Surrogate-model predictions

B2 ErMg(110)/fcc Cu(100) interface by estimated r2SCAN+rVV10 => work of separation 3 J/m²
P21/c Ba2Bi2O5(100) on Pnma BiCuS2(001) by estimated r2SCAN+rVV10 => work of separation 0.6 J/m²
cubic SrTl(110)/loellingite FeAs2(001) interface by estimated r2SCAN+rVV10 (remark: this method failed a lab check: work of separation) => work of separation 1.8 J/m²
R-3m SrSn2As2(0001) on Fm-3m TiC(100) by estimated r2SCAN+rVV10 => work of separation 0.7 J/m²
fcc Pt(110)/cubic Si(111) interface by estimated r2SCAN+rVV10 (remark: this method failed a lab check: work of separation) => work of separation 4.2 J/m²
R-3 ZnTiO3(10-14) on Pca21 ZrO2(110) by estimated r2SCAN+rVV10 => work of separation 2 J/m²
η′-Cu6Sn5(110)/orthorhombic Ru2Si(001) interface by estimated r2SCAN+rVV10 => work of separation 3 J/m²
hexagonal VB2(10-12)/cubic KBr(100) interface by estimated r2SCAN+rVV10 (remark: this method failed a lab check: work of separation) => work of separation 0.7 J/m²
I4/mmm VNi3(101) on Fm-3m Al(110) by estimated r2SCAN+rVV10 => work of separation 5.1 J/m²
hexagonal MoSe2(0001)/β-PbF2(111) interface by estimated r2SCAN+rVV10 => work of separation 0.3 J/m²
trigonal HfTe2(0001)/cubic Mo3Ga(110) interface by estimated r2SCAN+rVV10 => work of separation 1.9 J/m²
I4/mmm TiGa3(112) on Pm-3m UO3(100) by estimated r2SCAN+rVV10 (remark: this method failed a lab check: work of separation) => work of separation 1.5 J/m²